TbTe(100) contact to MgI₂(0001)
functional: ML-r2SCAN+rVV10 with HSE06 band edges
remark: this method failed a lab check; 4f levels left out
electron barrier: 0.37 eV

A15 W(110) contact to Mg₂Si(111)
functional: ML-r2SCAN+rVV10 with HSE06 band edges
remark: this method failed a lab check
electron barrier: 0.02 eV

P63/m Nb3S4(10-10) on Pbam Bi2Al4O9(010)
functional: ML-r2SCAN+rVV10 with HSE06 band edges
remark: this method failed a lab check
electron barrier: 0.89 eV

SrSn(010) contact to Ca₂Bi₂O₅(101̄) [P2₁/c]
functional: ML-r2SCAN+rVV10 with HSE06 band edges
remark: this method failed a lab check
electron barrier: 0.06 eV

Pm-3n W(111) on Pnma LaYO3(001)
functional: ML-r2SCAN+rVV10 with HSE06 band edges
remark: this method failed a lab check
electron barrier: 2.49 eV

Fm-3m PtIn2(110) on Fd-3m MgAl2O4(110)
functional: ML-r2SCAN+rVV10 with HSE06 band edges
remark: this method failed a lab check
electron barrier: 3.39 eV

Ti₂AlN(0001) contact to NiWO₄(010)
functional: ML-r2SCAN+rVV10 with HSE06 band edges
remark: this method failed a lab check
electron barrier: 0.52 eV

I4/mmm TiAl3(101) on Fm-3m Na2Se(111), fit 2
functional: ML-r2SCAN+rVV10 with HSE06 band edges
remark: this method failed a lab check
electron barrier: 0.32 eV